Surrogate-model predictions

Fd-3m YIr2(111) on Fm-3m CoSi2(111) was studied in ML-estimated r²SCAN+rVV10, where its work of separation equals 3.51 J/m². C2/m magnesium metavanadate (001) with an I4/mmm Rb₂CaH₄(001) overlayer was studied in ML-estimated r²SCAN+rVV10, where its work of separation equals 0.76 J/m². Within ML-estimated r²SCAN+rVV10, P63/mmc Ta2AlC(0001) on P63/mmc MnTe(0001) (remark: this method failed a lab check: work of separation) is found to have a work of separation of 2.21 J/m². Within ML-estimated r²SCAN+rVV10, P63/mmc Ti2GaN(10-10) on P63/mmc Ti2AlN(10-10) is found to have a work of separation of 4.21 J/m². I4/mmm diplatinum silicide (112) with a P6₃/mmc holmium(10-10) overlayer was studied in ML-estimated r²SCAN+rVV10, where its work of separation equals 4 J/m². Within ML-estimated r²SCAN+rVV10, P4/nmm bismuth oxyiodide (001) with a P-43m copper vanadium selenide (100) overlayer is found to have a work of separation of 0.52 J/m². I4/mcm copper dialuminide (110) with a Pm-3m TmTl(110) overlayer was studied in ML-estimated r²SCAN+rVV10, where its work of separation equals 2.05 J/m². Within ML-estimated r²SCAN+rVV10, P6₃mc beryllium oxide (11-20) with a Fm-3m Co₂MnSn(111) overlayer (remark: this method failed a lab check: work of separation) is found to have a work of separation of 1.14 J/m².